compound & space group & system & functional & HSE06+D4 adsorption energy of hydrogen [eV] \\
\hline
YIn21Te17 & P-3m1 & (0001) surface & an ML model of the study of adsorption in HSE06+D4 (starting from r2SCAN's structures) & 0.20 \\